# Surrogate-model predictions for possibly hypothetical materials (not calculations)

Q: What does ML-r²SCAN with hybrid band edges give for a Ge channel with a Sm0.7Si0.3O1.41N0.16 dielectric (remark: a learned potential made the glass; this method failed a lab check; 4f levels left out)?
A: The ΔEc (insulator relative to the semiconductor) is 2.72 eV.

Task: estimate the ML-r2SCAN result for the (210) surface of LiCaLaSiS5 in P21/m.
Answer: E_vac − E_VBM 5.68 eV

Task: estimate the ML-r2SCAN result for the (201) face of monoclinic zinc tungstate (ZnWO4) in #12.
Answer: surface formation energy 0.43 J m-2

Task: estimate the ML-r²SCAN+rVV10 result for orthorhombic SnICl in #62.
Answer: shear modulus 9.5 GPa